Calculated results with some random noise added

monoclinic ZrO2, Ge substituting for Zr and a single Ti atom replacing Zr side by side | approximate HSE06 | transition level above valence band (0/-2): 3.51 eV
ferroelectric orthorhombic HfO2, Si_Hf substitutional defect adjacent to Mg substituting for Hf | approximate HSE06 (remark: some electrons of Mg_Hf–Si_Hf(-4) may be the host's own; Mg_Hf–Si_Hf(-4) may not be converged) | E(-3/-4) − E_VBM: 5.19 eV
hafnon (HfSiO4), P on Si's site next to Si on Hf's site | approximate HSE06 (remark: P_Si–Si_Hf(-4) may not be converged; the host may rearrange around P_Si–Si_Hf(-4)) | transition level above valence band (-1/-4): 6.15 eV